Cu with P in solid solution (550 K) by ML-r²SCAN => segregation free energy at grain boundaries (ΔF<sub>seg</sub>) -0.87 eV
YSc<sub>2</sub>In<sub>3</sub>S<sub>6</sub> (Cm, #8), at 300 K by ML-r²SCAN => isotopically pure lattice thermal conductivity 0.84 W/m-K
CuAl<sub>5</sub>Te<sub>4</sub>O<sub>4</sub> (P1, #1) by ML-r2SCAN+rVV10 => E<sub>f</sub> -1.66 eV per atom
Ag<sub>2</sub>In<sub>2</sub>SiS<sub>6</sub> (Cc, #9) by ML-r2SCAN and r2SCAN+rVV10 => ε<sub>s</sub> 9.9
Cs<sub>2</sub>KBe<sub>3</sub>Al<sub>3</sub>Te<sub>9</sub> (P1, #1) by ML-HSE06 => predicted band gap 2.83 eV
Ta<sub>2</sub>B/Ga<sub>2</sub>AsP(001) stack by ML-r²SCAN => interface energy E<sub>int</sub> 1.17 J/m^2
MgZr<sub>10</sub>Mn<sub>6</sub> (P-6c2, #188) by ML-r2SCAN, quasi-harmonic to first order => α<sub>V</sub>/3 at 300 K (r2SCAN) 10.0 ppm/K
GeH<sub>7</sub>C<sub>3</sub>N<sub>7</sub>O (C2/c, #15) by ML-r2SCAN+rVV10 => CBM effective mass 3.7 m0